Ba₂CPd (space group Cmcm), neutral carbon monovacancy, C-rich growth conditions by ML-r2SCAN → formation energy 1.40 eV
AlCo₅Mn₆ (space group Cm), neutral cobalt monovacancy, Co-rich growth conditions by ML-r2SCAN → formation energy 1.85 eV
SrS₃ (strontium trisulfide) (space group P4̄2₁m), neutral strontium monovacancy, Sr-rich growth conditions by ML-r2SCAN+rVV10 → formation energy 6.66 eV
C₂H₈N₆NiS₂ (space group P2₁/c), neutral nickel monovacancy, Ni-rich growth conditions by ML-r2SCAN → formation energy 2.09 eV
O₁₄PtSc₄Si₃ (space group R3̄m), neutral oxygen monovacancy, O-rich growth conditions by ML-r2SCAN → formation energy 3.21 eV
MnMoO₆Sr₂ (space group I4/m), neutral oxygen monovacancy, O-rich growth conditions by ML-r2SCAN → formation energy 4.41 eV
RbSn₂V (space group C2), neutral tin monovacancy, Sn-rich growth conditions by ML-r2SCAN+rVV10 → formation energy 1.50 eV
InKSe₂ (space group Pbca), neutral selenium monovacancy, Se-rich growth conditions by ML-r2SCAN → formation energy 2.18 eV
CoAlGe (space group P4/nmm), neutral Co vacancy, Co-rich by ML-r2SCAN → formation energy 0.94 eV
KNa3Yb4S8 (space group R-3m), neutral Yb vacancy, Yb-rich by ML-r2SCAN → formation energy 7.36 eV
AgMnO₄ (silver permanganate) (space group P1̄), neutral oxygen monovacancy, O-rich growth conditions by ML-r2SCAN+U → formation energy 1.01 eV
As₄InScSi₂ (space group I4̄), neutral scandium monovacancy, Sc-rich growth conditions by ML-r2SCAN+rVV10 → formation energy 3.93 eV